Rb3Ac2GaO6 (P21) was studied in ML-DFT (r2SCAN), where its shear modulus equals 23 GPa.